Estimates, from a fitted model

Columns: ML-estimated band gap energy [eV]; ML-estimated enthalpy of formation from the elements [eV per atom]; ML-estimated isotropic shear modulus [GPa]; ML-estimated volume per atom [Å³]; ML-estimated static dielectric constant
cubic In2Te2.25Se0.75 (F-43m) | 1.06 -0.49 12.6 34.1 13
Ca0.16Ba1.84PbO4 | 1.66 -2.29 41.5 17.21 27
RbTiAs0.3P0.7O5 | 3.31 -2.71 49.6 14.10 16
Er0.12SrHo1.88O4 | 5.40 -3.69 68 14.57 18
Cs0.3K0.7Br | 6.92 -2.05 7.1 39.0 5.1
CsLaCdO3 | 3.60 -2.36 28.8 18.87 19
NaV4CuO8 | 0.69 -2.31 49.4 10.76 14
Li4Sn0.96Ge0.04Te4 | 1.34 -0.80 8.7 28.4 10
Zn0.01Ga0.99P0.99Te0.01 | 2.25 -0.51 53 20.4 11
Li1.9Na0.1AgP | 1.38 -0.54 31.6 15.51 18
Pr0.25Bi0.75MnO3 | 1.09 -2.01 64 12.21 32
Cs2Mo(Cl2O7)2 | 3.94 -0.65 8.0 17.19 6.7
Rb1.7K0.3Se | 2.33 -1.30 7.0 41.3 6.1
SrPdHS | 1.66 -1.12 29.6 17.69 13
Cs3La1.92Sb0.08Br9 | 4.66 -2.21 7.5 38.2 8
Cu2CdSnS2.9Se1.1 | 1.30 -0.50 22.9 22.0 12
Zr3O4 | 0.46 -3.23 95 12.27 18
Gd0.73Sc0.27H3 | 2.41 -0.60 52 9.53 18
SrFe0.97Er0.03SbO5 | 2.37 -2.19 49.8 13.33 15
Sn4GeSeS5 | 1.44 -0.45 15.9 25.3 27
Lu0.25Er0.75VO4 | 3.67 -3.17 54 13.11 11
EuAuSeF | 1.57 -2.10 25.0 19.90 15
Gd2.73Sc1.27S6 | 1.79 -2.30 38.6 21.5 22
K4CdSb0.02As1.98 | 1.20 -0.50 7.5 38.6 9
Cs9BiP4O16 | 4.29 -2.37 13.2 21.2 9
SrAu2F8 | 3.49 -1.98 9.2 16.14 4.4
Na6Ni9P4Se18 | 1.00 -0.55 16.7 21.0 14
BaSb0.03Bi0.97Te3 | 0.33 -0.89 18.1 36.4 61
VMg2BiO6 | 2.94 -2.43 41.5 12.87 12
LaB1.5Ga1.5O6 | 5.36 -2.87 55 11.24 12
K2Na2IrO4 | 1.11 -1.48 20.8 15.86 9
Rb2HgNb2S11 | 1.97 -0.82 12.2 25.7 11